# ML estimates for possibly hypothetical materials (not simulated directly)

At the ML-r2SCAN with HSE06 band edges level, NbIr on GaN(10-10) (remark: this method failed a lab check) shows an electron barrier of 0.85 eV.
According to ML-r2SCAN with HSE06 band edges, a trichromium silicide contact on 4H-SiC (000-1) (remark: this method failed a lab check) has an electron barrier of 1.34 eV.
At the ML-r2SCAN with HSE06 band edges level, Er on 3C-SiC(110) (remark: this method failed a lab check; 4f levels left out) shows an electron barrier of 0.68 eV.
According to ML-r2SCAN with HSE06 band edges, a platinum ditelluride contact on InAlAs2 (001) (remark: this method failed a lab check) has an electron barrier of 0.76 eV.
At the ML-r2SCAN with HSE06 band edges level, a Ni3Ge contact on 6H-SiC (000-1) (remark: this method failed a lab check) shows an electron barrier of 0.94 eV.
According to ML-r2SCAN with HSE06 band edges, a TaSn2 contact on silicon (111), with segregated B (remark: this method failed a lab check) has an electron barrier of 0.64 eV.
According to ML-r2SCAN with HSE06 band edges, a Ta3B4 contact on F-terminated diamond (100) (remark: this method failed a lab check) has an electron barrier of 1.20 eV.
At the ML-r2SCAN with HSE06 band edges level, a Pt2Ge contact on O-terminated diamond (100) (remark: this method failed a lab check) shows an electron barrier of 2.74 eV.
According to ML-r2SCAN with HSE06 band edges, an yttrium dodecaboride contact on zinc oxide (10-10) (remark: this method failed a lab check) has an electron barrier of -0.23 eV.
According to ML-r2SCAN with HSE06 band edges, an YCu5 contact on aluminum nitride (10-10) (remark: this method failed a lab check) has an electron barrier of 2.60 eV.
At the ML-r2SCAN with HSE06 band edges level, Nb3Sn on Si(111), with segregated Ga (remark: this method failed a lab check) shows an electron barrier of 0.42 eV.
According to ML-r2SCAN with HSE06 band edges, Mg2Y on AlGaN2(10-10) (remark: this method failed a lab check) has an electron barrier of 1.69 eV.
At the ML-r2SCAN with HSE06 band edges level, a Ta2Se contact on 4H-SiC (000-1) (remark: this method failed a lab check) shows an electron barrier of 1.50 eV.
According to ML-r2SCAN with HSE06 band edges, PtIn2 on F-terminated diamond(001) (remark: this method failed a lab check) has an electron barrier of 1.15 eV.
At the ML-r2SCAN with HSE06 band edges level, a dizirconium silicide contact on zinc oxide (10-10) (remark: this method failed a lab check) shows an electron barrier of -0.21 eV.
At the ML-r2SCAN with HSE06 band edges level, a platinum monogermanide contact on zinc selenide (110) (remark: this method failed a lab check) shows an electron barrier of 1.10 eV.
According to ML-r2SCAN with HSE06 band edges, a FeNi contact on 4H-SiC (0001) (remark: this method failed a lab check) has an electron barrier of 1.48 eV.
At the ML-r2SCAN with HSE06 band edges level, an ErGa3 contact on silicon (100) (remark: this method failed a lab check; 4f levels left out) shows an electron barrier of 0.20 eV.
At the ML-r2SCAN with HSE06 band edges level, a Hf2Pd contact on zinc sulfide (001) (remark: this method failed a lab check) shows an electron barrier of 0.98 eV.
At the ML-r2SCAN with HSE06 band edges level, a Ti5Ge3 contact on F-terminated diamond (100) (remark: this method failed a lab check) shows an electron barrier of 0.64 eV.
According to ML-r2SCAN with HSE06 band edges, a trinickel silicide contact on O-terminated diamond (100) (remark: this method failed a lab check) has an electron barrier of 3.31 eV.
According to ML-r2SCAN with HSE06 band edges, a NiGa contact on 6H-SiC (0001) (remark: this method failed a lab check) has an electron barrier of 1.12 eV.
According to ML-r2SCAN with HSE06 band edges, a rhenium diboride contact on Cd2SeTe (001) (remark: this method failed a lab check) has an electron barrier of -0.04 eV.
At the ML-r2SCAN with HSE06 band edges level, a vanadium phosphide contact on α-Ga2O3 (0001) (remark: this method failed a lab check) shows an electron barrier of 0.81 eV.